Estimated by a model fitted to DFT

- 4H-silicon carbide, Sn<sub>Si</sub>–B<sub>Si</sub> pair: ML-estimated HSE06 pairing energy (B<sub>Si</sub><sup>-1</sup> + Sn<sub>Si</sub><sup>0</sup> -> (B<sub>Si</sub>–Sn<sub>Si</sub>)<sup>-1</sup>, positive = bound) 0.14 eV
- monoclinic HfO2 (P21/c), K on Hf's site next to Sn on Hf's site: ML-predicted HSE06 pairing energy (K<sub>Hf</sub><sup>-3</sup> + Sn<sub>Hf</sub><sup>0</sup> -> (K<sub>Hf</sub>–Sn<sub>Hf</sub>)<sup>-3</sup>, positive = bound) 0.35 eV
- h-BN (P63/mmc), Ag on B's site next to Ti on B's site: ML-HSE06 pairing energy (neutral defects, positive = bound) 2.96 eV